Approximate values from a learned model for known or invented materials

ML-HSE06 with spin–orbit coupling run on InGaP (In fraction 0.4375)/Si0.875Ge0.03125Sn0.09375 interface (substrate: GaAs(001)) (remark: this method failed a lab check) finished: conduction band offset of the second layer with respect to the first layer = -0.55 eV
ML-r2SCAN with HSE06 band edges run on lanthanum sesquioxide (La2O3) (Ia-3), Mg-for-La substitution (remark: further charges may be stable) finished: transition level ε(0/−) measured from the VBM = 1.12 eV
ML-DFT-r2SCAN run on SrAlCd2BO6 (R3), at 300 K finished: lattice thermal conductivity κ_l in the absence of isotopic disorder = 2.34 W m-1 K-1
ML-DFT-PBEsol run on Mg24Pt16Pd9 (R3m) finished: rigidity modulus = 47.3 GPa
ML-r2SCAN+rVV10 with HSE06 band edges run on tin disulfide monolayer/antimony(0001) interface (remark: this method failed a lab check) finished: Schottky barrier to the conduction band = 0.21 eV
ML-DFT-r2SCAN run on LaAg(CO3)2 (C2/c) finished: static ε_r = 9.5
ML-DFT-r2SCAN run on GeTe4Pd5Au2 (F-43m), (210) surface finished: work function φ = 4.86 eV
ML-DFT-r2SCAN run on Ba2SnAu3Ga4 (P-4m2) finished: estimated band gap = 0.00 eV
ML-DFT-r2SCAN run on Nd2GeS4 (101) (I-42d) finished: E_surf = 0.52 J m⁻²
ML-r2SCAN+rVV10 run on double-layer WAg2S4 (remark: this method failed a lab check) finished: work of separation W_sep = 0.235 J m⁻²
ML-DFT-HSE06 run on K3Rb3Se2O (11-20) (P-3m1), from the bulk band edges finished: VBM depth below vacuum = 2.71 eV
ML-DFT-r2SCAN run on amorphous hafnium oxide with an OsSn overlayer (remark: a learned potential made the glass) finished: unrelaxed W_ad = 0.38 J m⁻²
ML-r2SCAN+rVV10 with HSE06 band edges run on cobalt sulfarsenide (120)/cesium chloride (110) junction finished: valence band offset of the film with respect to the substrate = 1.45 eV
ML-DFT-r2SCAN run on Y3Ni6Nb2 (Im-3m) finished: room-temperature resistivity = 113 μΩ·cm
ML-DFT-r2SCAN run on ScPdHf (100) (Pnma) finished: work function φ = 2.99 eV
ML-DFT-r2SCAN run on CaZrN2 (Pnma), at 300 K finished: lattice thermal conductivity κ_l in the absence of isotopic disorder = 8.5 W m-1 K-1